Surrogate-model predictions

With ML-HSE06, we obtain for As on C's site next to K on C's site in C (space group Fd-3m) a pairing energy (energy cost of separating the pair) for (As(C)–K(C))^+2 from As(C)^+1 + K(C)^+1 of 0.79 eV.
With ML-HSE06, we obtain for a complex of a substitutional aluminum impurity at the zirconium site and the sodium interstitial in m-ZrO2 a pairing energy (energy cost of separating the pair) for (Al(Zr)–Na(i))^0 from Al(Zr)^-1 + Na(i)^+1 of 0.98 eV.